# Predictions of a model fitted to DFT for materials that may not exist

At the ML-r²SCAN level, MnIr5Co6 (Immm) shows a best-axis ρλ of 9 ×10⁻¹⁶ Ω m².
According to ML-r²SCAN, Co3Fe (Pmm2) has a best-axis ρλ of 6.2 ×10⁻¹⁶ Ω m².
According to ML-r²SCAN, HfAu3Mn8 (R3m) has a best-axis ρλ of 28 ×10⁻¹⁶ Ω m².
At the ML-r²SCAN level, SrRh7Cu4 (P-1) shows a best-axis ρλ of 12 ×10⁻¹⁶ Ω m².
At the ML-r²SCAN level, Sr2Pd3CuSn4 (P-4m2) shows a best-axis ρλ of 12 ×10⁻¹⁶ Ω m².
According to ML-r²SCAN, Sn8PtGe2 (R-3m) has a best-axis ρλ of 23 ×10⁻¹⁶ Ω m².
According to ML-r2SCAN+rVV10, Sn8Se3 (R-3m) has a best-axis ρλ of 55 ×10⁻¹⁶ Ω m².
At the ML-r2SCAN+rVV10 level, La3GaGe2 (Pmc21) shows a best-axis ρλ of 25 ×10⁻¹⁶ Ω m².
According to ML-r²SCAN, Cu6In5 (Immm) has a best-axis ρλ of 11 ×10⁻¹⁶ Ω m².
According to ML-r²SCAN, Y2Be10Zn4Rh13Au5 (P6/mmm) has a best-axis ρλ of 13 ×10⁻¹⁶ Ω m².
At the ML-r²SCAN level, Ba5Au2Bi (I4/mcm) shows a best-axis ρλ of 44 ×10⁻¹⁶ Ω m².
At the ML-r²SCAN level, Ag4ZnAu (P4/mmm) shows a best-axis ρλ of 9 ×10⁻¹⁶ Ω m².
At the ML-r²SCAN level, Ba2Pt2Zn (Immm) shows a best-axis ρλ of 14 ×10⁻¹⁶ Ω m².
At the ML-r²SCAN level, Ag12Au3Ge (P4/mmm) shows a best-axis ρλ of 11 ×10⁻¹⁶ Ω m².
According to ML-r²SCAN, Sc4CeN5 (I4/mmm) has a best-axis ρλ of 30 ×10⁻¹⁶ Ω m².
At the ML-r²SCAN level, Hf2Cr24P15 (P-3m1) shows a best-axis ρλ of 35 ×10⁻¹⁶ Ω m².
According to ML-r²SCAN, Sc3NbC2N2 (R-3m) has a best-axis ρλ of 41 ×10⁻¹⁶ Ω m².
At the ML-r²SCAN level, SrRhPd4 (Pmma) shows a best-axis ρλ of 10 ×10⁻¹⁶ Ω m².
According to ML-r2SCAN+rVV10, LaSeS (P4/nmm) has a best-axis ρλ of 15 ×10⁻¹⁶ Ω m².
At the ML-r²SCAN level, Zr3Sc12Ni3Se16 (Cm) shows a best-axis ρλ of 47 ×10⁻¹⁶ Ω m².
At the ML-r²SCAN level, La2FePd4Sb3 (P-4m2) shows a best-axis ρλ of 22 ×10⁻¹⁶ Ω m².
According to ML-r²SCAN, Sr5Mg4In (P4/mmm) has a best-axis ρλ of 16 ×10⁻¹⁶ Ω m².
According to ML-r²SCAN, Fr4Mn3Al6Pt2 (Pnma) has a best-axis ρλ of 29 ×10⁻¹⁶ Ω m².
According to ML-r²SCAN, VSb4Pt5 (P4/mmm) has a best-axis ρλ of 12 ×10⁻¹⁶ Ω m².
At the ML-r²SCAN level, HoFe2B2C (I4/mmm) shows a best-axis ρλ of 18 ×10⁻¹⁶ Ω m².
According to ML-r²SCAN, CeFe2Sn2 (I4/mmm) has a best-axis ρλ of 24 ×10⁻¹⁶ Ω m².
According to ML-r²SCAN, HfCo2GeB (I4mm) has a best-axis ρλ of 8 ×10⁻¹⁶ Ω m².
According to ML-r²SCAN, Mn3Sn (P63/mmc) has a best-axis ρλ of 17 ×10⁻¹⁶ Ω m².
According to ML-r²SCAN, Hf2Ni6Pt (C2/m) has a best-axis ρλ of 12 ×10⁻¹⁶ Ω m².
At the ML-r²SCAN level, ThFe2As2 (Pbam) shows a best-axis ρλ of 30 ×10⁻¹⁶ Ω m².
At the ML-r²SCAN level, Ga2SbSe (P-3m1) shows a best-axis ρλ of 158 ×10⁻¹⁶ Ω m².
At the ML-r²SCAN level, Fr3RbCd2F9 (P-3m1) shows a best-axis ρλ of 103 ×10⁻¹⁶ Ω m².